Learned estimates of DFT results (not first-principles results):

Crystal & Space group & Case & Theory & Remark & Result \\
\hline
hexagonal Tm(10$\bar{1}$0) on a D0a Cu$_{3}$Al(001) substrate & - & - & ML-r2SCAN+rVV10 & this method failed a lab check & ideal work of separation (W$_{sep}$) 3.0 J/m2 \\
zircon-type ZrSiO$_{4}$(100) on a cubic GaP(111)B substrate & - & - & ML-r2SCAN+rVV10 & this method failed a lab check & ideal work of separation (W$_{sep}$) 0.8 J/m2 \\
MnSb$_{2}$S$_{4}$ & R$\bar{3}$m, no. 166 & - & ML-hybrid DFT (HSE06) & - & electronic dielectric constant 11 \\
GaYCa$_{2}$As$_{2}$O$_{2}$ & P4mm, no. 99 & - & ML-DFT (r2SCAN) & - & effective mass of electrons 0.26 m₀ \\
NiTiSc2O6 & P21/c & (010) surface, from the bulk band edges & ML-hybrid DFT (HSE06) & - & ionisation energy 7.3 eV \\
a-As$_{26}$Ag$_{16}$Se$_{58}$ & - & - & ML-r2SCAN+rVV10 & a learned potential made the glass & material density 5.3 g/cm3 \\
AcSmBe$_{2}$VAgO$_{8}$ & P2$_{1}$/c, no. 14 & - & ML-DFT (r2SCAN) & - & static relative permittivity 16 \\
Sr$_{2}$TeSe$_{5}$ & Cmm2, no. 35 & iodine replacing tellurium (ITe) & ML-r2SCAN+rVV10 with HSE06 band edges & further charges may be stable & (+/0) donor level above the valence band 0.8 eV \\
HgGa2Al2 & R-3m & (0001) surface & ML-DFT (r2SCAN) & - & vacuum work function 4.3 eV \\
Ti(AsO4)F & C2/c & - & ML-DFT (r2SCAN) & - & effective mass of a hole (m*$_{h}$) 4 m₀ \\
α-CaF$_{2}$(111) on rhombohedral RbTbS$_{2}$(10$\bar{1}$4), fit 2 & - & - & ML-r2SCAN+rVV10 with HSE06 band edges & 4f levels left out & valence band offset ΔE$_{v}$ (positive if lower in the substrate) -4.6 eV \\
Sm3DyY4 & Pmn21 & Dy and Sm on each other's sites, charge: 0 & ML-DFT (r2SCAN) & - & formation energy of a close antisite pair -0.1 eV \\
Cr$_{43}$W$_{40}$Nb$_{17}$ metallic glass & - & - & ML-DFT (r2SCAN) & a learned potential made the glass & material density 12.6 g/cm3 \\
Ca$_{7}$CdIn$_{16}$O$_{32}$ & P$\bar{4}$3m, no. 215 & - & ML-hybrid DFT (HSE06) & - & estimated band gap E$_{g}$ 3.4 eV \\
arsenic (As) & R$\bar{3}$m, no. 166 & Co at infinite dilution & ML-r2SCAN+rVV10 & - & enthalpy of dissolution of the solute from its elemental form 1.0 eV \\
V$_{3}$Ge$_{3}$IrPd$_{2}$Rh$_{3}$ & P4/nmm, no. 129 & - & ML-DFT (r2SCAN) & - & heat of formation -0.5 eV per atom \\
Sr6CaLa6DyAs7 & I212121 & (013) surface & ML-RPBE & - & RPBE adsorption energy of CH$_{3}$ 0.1 eV \\
Ta2AlC on N-terminated diamond(111) & - & - & ML-DFT (r2SCAN) & - & interface energy per unit area 3.6 J/m2 \\
TaSi & Fd$\bar{3}$m, no. 227 & migration of the tantalum vacancy, path: the easiest & ML-r2SCAN on a learned potential's paths & - & activation energy for migration 2.5 eV \\
Y$_{2}$CaIr$_{4}$Sb$_{3}$ & P$\bar{4}$m2, no. 115 & - & ML-DFT (r2SCAN) & - & plasma energy 2.8 eV \\
Sr$_{2}$SF$_{2}$ & I4/mmm, no. 139 & strontium-site vacancy (VSr), in the growth that favours it most & ML-r2SCAN with HSE06 band edges & further charges may be stable & E$_{form}$ (E$_{F}$ at midgap) 0.4 eV \\
Ba18NiTi6Si2O36 & Fmmm & - & ML-DFT (r2SCAN) & without LO-TO splitting & highest phonon wavenumber at q = 0 (without LO–TO splitting) 853 cm-1 \\
a-Al$_{0.72}$Si$_{0.28}$O$_{1.172}$N$_{0.312}$ & - & - & ML-DFT (r2SCAN) & a learned potential made the glass & static dielectric constant ε$_{0}$ 8 \\
AgCaSb & Pnma & at 300 K & ML-DFT (r2SCAN) & - & lattice thermal conductivity κ$_{l}$ in the absence of isotopic disorder 0.9 W m-1 K-1 \\
PuHf$_{2}$Cd$_{3}$F$_{18}$ & Cc, no. 9 & - & ML-DFT (r2SCAN) & - & heat of formation -3.4 eV per atom \\
Ta$_{10}$Nb$_{12}$N$_{13}$O$_{12}$ & P$\bar{4}$m2, no. 115 & - & ML-DFT (r2SCAN) & - & electrical resistivity at 300 K 37 micro-ohm cm \\
amorphous 62.1SiO$_{2}$–20P$_{2}$O$_{5}$–11.7B$_{2}$O$_{3}$–6.2Y$_{2}$O$_{3}$ (mol%) & - & - & ML-r2SCAN+rVV10 & a learned potential made the glass & tensile modulus 56 GPa \\
NaFe$_{3}$Al$_{6}$Ge$_{6}$O$_{21}$(BO$_{3}$)$_{3}$F & R3m, no. 160 & migration of the fluorine vacancy, ion charge: -1, path: the easiest & ML-HSE06 on a learned potential's paths & - & activation energy for migration 4.8 eV \\
K4Sr2SiP4 & Cm & K on Si's site & ML-r2SCAN+rVV10 with HSE06 band edges & further charges may be stable & acceptor ionization energy (0/−) 0.7 eV \\
cubic PbSe(111) on an orthorhombic PbBr$_{2}$(001) substrate, fit 2 & - & - & ML-r2SCAN+rVV10 & this method failed a lab check & ideal work of separation (W$_{sep}$) 0.4 J/m2 \\
CuAu(101) coating on VSi-terminated V$_{3}$Si(001) (A15 structure) & - & - & ML-r2SCAN+rVV10 & this method failed a lab check & separation work 3.4 J/m2 \\
BaHI$_{2}$ & C2/m, no. 12 & - & ML-hybrid DFT (HSE06) & - & estimated band gap E$_{g}$ 4.7 eV \\